Estimates, from a fitted model

For each compound: ML-estimated Debye characteristic temperature [kelvins]; ML-estimated formation enthalpy [eV/at.]
SiBe3Fe4S12 (Im-3): 390 -0.76
Ge0.7RhP0.3: 360 -0.61
V2.64Ni0.36Ge (vanadium nickel germanide): 520 -0.37
Nd0.95La0.05Pt3Si (neodymium lanthanum platinum silicide): 250 -1.05
Cu3Ge2Ag6: 230 0.04
MnSe0.6741O0.2889: 240 -1.09
TbBeAs2 (terbium beryllium arsenide): 310 -0.93
Mn3Si0.03P0.97: 430 -0.45
Yb6Sn2Se9S4: 210 -1.54
B2YBi2: 230 -0.25
thallium(III) bromide: 100 -0.58
Sr-Cu compound SrCu2: 220 -0.06
Sr2MnP2Zn2O2 (I4/mmm): 290 -1.62
Hf2NiAs2 (hafnium nickel arsenide): 320 -0.98
LaGeH: 340 -0.78
V5SiSn2: 400 -0.33